Neural-network predictions for real and hypothetical materials (not first-principles results):

Crystal & Space group & Case & Method & Remark & (0/−1) defect level above the top of the valence band [eV] \\
\hline
HgIn$_{4}$P$_{4}$S & R3m & carbon on the sulfur site & ML-r2SCAN+rVV10 with HSE06 band edges & further charges may be stable & 0.28 \\
InTe & R3m & iodine on the tellurium site & ML-DD-RSH-CAM & further charges may be stable & 1.00 \\
La$_{4}$In$_{3}$BSe$_{9}$S$_{3}$ & C2/m & boron vacancy & ML-DD-RSH-CAM & further charges may be stable & 1.13 \\
TlAlV$_{2}$O$_{8}$ & C2/m & fluorine on the oxygen site & ML-hybrid DFT (HSE06) & further charges may be stable & 3.64 \\
La2W3O12 & Pbcn & O vacancy & ML-r2SCAN with HSE06 band edges & further charges may be stable & 5.78 \\
AcMoO4F & C2/m & Nb on Mo's site & ML-r2SCAN with HSE06 band edges & further charges may be stable & 1.70 \\
Ba2P2Se6 & P21/c & As on Se's site & ML-hybrid DFT (HSE06) & further charges may be stable & 1.37 \\
PbHgO3 & C2/c & Hg vacancy & ML-hybrid DFT (HSE06) & further charges may be stable & 0.85 \\
SrGa$_{4}$O$_{7}$ & C2/c & gallium vacancy & ML-r2SCAN with HSE06 band edges & further charges may be stable & 1.75 \\
Ba$_{2}$PdSe$_{4}$ & P4$_{2}$/m & nitrogen on the selenium site & ML-r2SCAN with HSE06 band edges & further charges may be stable & 0.99 \\
GeSiS$_{4}$ & I$\bar{4}$ & aluminum on the germanium site & ML-r2SCAN with HSE06 band edges & further charges may be stable & 0.93 \\
B3 ZnO & - & nitrogen on the oxygen site & ML-DD-RSH-CAM & further charges may be stable & 2.72 \\
mullite-type Bi$_{2}$Ga$_{4}$O$_{9}$ & - & oxygen self-interstitial & ML-hybrid DFT (HSE06) & further charges may be stable & 1.88 \\
sodalite-type Mg$_{4}$P$_{6}$N$_{12}$S & - & boron on the sulfur site & ML-r2SCAN with HSE06 band edges & further charges may be stable & 2.73 \\
Ca$_{3}$Ga$_{2}$N$_{4}$ & C2/c & silicon on the gallium site & ML-r2SCAN with HSE06 band edges & further charges may be stable & 3.16 \\
Sr$_{3}$CaY$_{3}$BiSe$_{10}$ & Pbam & arsenic on the selenium site & ML-r2SCAN with HSE06 band edges & further charges may be stable & 0.54 \\